Surrogate-model predictions

film of Ta3AlC2(0001) on Sr3V2O8(0001)
functional: estimated r2SCAN+rVV10
remark: this method failed a lab check: work of separation
interfacial work of separation: 0.94 J/m^2

film of YIr2(110) on LaZn(110)
functional: estimated r2SCAN+rVV10
interfacial work of separation: 3.64 J/m^2

P63/mmc Mo2GaC(0001) on C2/c CaAl4O7(110)
functional: estimated r2SCAN+rVV10
remark: this method failed a lab check: work of separation
interfacial work of separation: 2.17 J/m^2

film of YPt2(111) on AlF3(0001)
functional: estimated r2SCAN+rVV10
remark: this method failed a lab check: work of separation
interfacial work of separation: 2.22 J/m^2